* Sb₀.₁₅Te₀.₅₂Se₀.₃₃ glass: ML-r2SCAN with HSE06's shift (remark: a learned potential made the glass; this method failed a lab check) predicted Tauc gap 0.65 eV
* monoclinic ReRh₂Pt₂ [C2/m]: ML-DFT-PBEsol resistivity at 300 K 21.1 μΩ cm